Li(110) on TiO2(100) (rutile structure) by ML-r2SCAN+rVV10 (remark: this method failed a lab check) → work of separation 1.78 J/m^2
Al3Ta electrode on amorphous Al2O3, with 7 O/nm² at the interface by ML-r²SCAN (remark: a learned potential made the glass) → work per unit area to separate the interface without relaxation 2.20 J/m^2
fcc Cu (100) contact to tetragonal TlSe (211) by ML-r2SCAN+rVV10 with HSE06 band edges (remark: this method failed a lab check) → Schottky barrier Φn 0.15 eV
Co4Mo8H3N6 in No. 140 by ML-r²SCAN → estimated VBM–CBM gap 0.00 eV
scandium oxide in No. 38, vanadium replacing Sc by ML-HSE (remark: further charges may be stable) → (+1/0) level relative to the valence band maximum 2.36 eV
MgGaAlTe2Se2 in P1 by ML-r2SCAN+rVV10 (remark: without LO-TO splitting) → ω_max(Γ) 349 cm⁻¹
RbAmS2 in No. 166 by ML-HSE → estimated VBM–CBM gap 1.37 eV
AgZn2AlO4 in I-42m, neutral O vacancy, O-rich by ML-r²SCAN → ΔEf 3.96 eV